Estimates for ideal, clean interfaces

We ran surrogate r²SCAN+rVV10 on the lead(001)/Si-terminated trivanadium silicide (111) interface (remark: this method has passed no lab check, and failed one on pairs that react) and found that its work of separation is 1.78 J/m².